Rough figures, taken from calculations and perturbed at random

Q: What does approximate HSE06 give for the S_O-Sn_Hf complex in monoclinic HfO2 (remark: a level of S_O–Sn_Hf may be missing)?
A: The E(0/-2) − E_VBM is 4.45 eV.